Estimates for ideal, clean interfaces

Cmcm NiB(010) on top of P2$_1$3 RuSi(100) was studied in ML-r2SCAN+rVV10 (remark: this method failed a lab check: work of separation), where its interfacial work of separation equals 3.23 J/m2.
P4$_2$/mnm Ti$_2$N(210) on top of P6$_3$/mmc Zr(10-10) was studied in ML-r2SCAN+rVV10, where its interfacial work of separation equals 3.94 J/m2.
Within ML-r2SCAN+rVV10, Pbam Ti$_9$Se$_2$(100) on top of P6$_3$mc CdSe(11-20) (remark: this method failed a lab check: work of separation) is found to have an interfacial work of separation of 2.4 J/m2.
Within ML-r2SCAN+rVV10, P-3m1 Co$_2$AlSi$_2$(01-11) on top of I4$_1$/amd YSi$_2$(101) is found to have an interfacial work of separation of 2.33 J/m2.
Within ML-r2SCAN+rVV10, P-3m1 Ag$_2$F(10-10) on top of Pa-3 RuSe$_2$(100) (remark: this method failed a lab check: work of separation) is found to have an interfacial work of separation of 1.09 J/m2.
Within ML-r2SCAN+rVV10, P6$_3$/mmc NiSb(10-11) on top of Cmcm TiSi$_2$(001) is found to have an interfacial work of separation of 2.87 J/m2.
Within ML-r2SCAN+rVV10, R-3m PtCoO$_2$(0001) on top of Fm-3m Ag(100) is found to have an interfacial work of separation of 3.69 J/m2.
P4$_2$/mnm TaO$_2$(100) on top of I4/mmm Pa(110) was studied in ML-r2SCAN+rVV10, where its interfacial work of separation equals 2.89 J/m2.
Fm-3m MgS(100) on I4mm BaSrTi2O6(110) [perovskite (100)] was studied in ML-r2SCAN+rVV10, where its interfacial work of separation equals 0.57 J/m2.
I4/mcm W5Si3(110) on Pm-3m ScAl3(110) was studied in ML-r2SCAN+rVV10, where its interfacial work of separation equals 3.19 J/m2.
Cmcm YGe$_3$(021) on top of Fm-3m Pb(100) was studied in ML-r2SCAN+rVV10, where its interfacial work of separation equals 1.05 J/m2.
Cmcm HfTe5(010) on P-3m1 Sm2O2S(0001) was studied in ML-r2SCAN+rVV10 (remark: this method failed a lab check: work of separation), where its interfacial work of separation equals 0.28 J/m2.
Within ML-r2SCAN+rVV10, Pm-3m TmAu(110) on Ibam SiSe2(010) (remark: this method failed a lab check: work of separation) is found to have an interfacial work of separation of 1.13 J/m2.
Within ML-r2SCAN+rVV10, P21/c Pt5Se4(001) on P6/mmm TaB2(0001) is found to have an interfacial work of separation of 2.94 J/m2.
F-43m SiC(111)A on top of Pnnm RuAs$_2$(001) was studied in ML-r2SCAN+rVV10, where its interfacial work of separation equals 3.23 J/m2.
P4$_2$/nmc ZrO$_2$(100) on top of Pbcn Rh$_2$S$_3$(001) was studied in ML-r2SCAN+rVV10, where its interfacial work of separation equals 0.83 J/m2.